These calculated values have been blurred a little, so none is exact

| Compound | Symmetry | System | Method | Result |
|---|---|---|---|---|
| 3C-SiC | - | complex formed by a carbon-site vacancy and a substitutional aluminum impurity at the silicon site (V_C–Al_Si) | approximate HSE06 | (+/0) charge transition level above the VBM 2.34 eV |
| wurtzite AlN | P63mc | B on Al's site next to Y on Al's site | approximate HSE06 | (0/-) charge transition level above the VBM 5.72 eV |